# Estimates from a network trained on simulations for real and hypothetical materials (not calculations)

- Mg5Sn2 (Ibam), neutral Mg vacancy, Mg-rich: ML-r²SCAN formation energy E_f 0.11 eV
- rhombohedral Mg2In3TiS8 (#166): ML-r2SCAN and r2SCAN+rVV10 static k value 12.1
- RhTe2–WSe2 monolayer interface: ML-r2SCAN+rVV10 with HSE06 band edges (remark: this method failed a lab check) electron injection barrier 1.26 eV
- rhombohedral Zr3Al6ZnPd11 (#155), (Al_Pd + Pd_Al) defect complex, charge: 0: ML-r²SCAN formation energy of a pair of neighbouring anti-site defects 0.91 eV
- Au(100)–HfSe2 monolayer interface: ML-r2SCAN+rVV10 work of adhesion W_adh for rigid separation 0.66 J/m^2
- C2H6AlCl3Se (Pbcm): ML-r2SCAN+rVV10 electron effective mass m* 1.00 m0
- monoclinic RaNiP2O7 (#14): ML-r2SCAN+U electron effective mass m* 35 m0
- hexagonal ordered VSe0.75S0.25 (#186): ML-r2SCAN and r2SCAN+rVV10 static k value 13.7
- TlCaCeNbO6 (R3): ML-r²SCAN E_form -2.88 eV/atom
- LaN (P-62m), (10-10) surface, from the bulk band edges: ML-r²SCAN ionization potential (IP) 2.28 eV
- Pd/Ga2AsP(110): ML-r²SCAN specific interfacial energy -1.75 J/m^2
- cubic Rh4Zr3Te4 (#215): ML-r2SCAN+rVV10 estimated band gap 1.18 eV
- ZrNiZn (P-62m): ML-r²SCAN E_form -0.43 eV/atom
- Cu3Au(111) on V2C(111) (ζ-Fe2N structure): ML-r2SCAN+rVV10 (remark: this method failed a lab check) interface separation energy 3.02 J/m^2
- Cu9B27S17GeSe18 (Pmm2), (100) surface: ML-r²SCAN ionization potential (IP) 5.03 eV
- monoclinic Na2ZnSi5O12 (#13), Na-site vacancy: ML-r2SCAN with HSE06 band edges (remark: further charges may be stable) (0/-) level relative to the valence band maximum 1.55 eV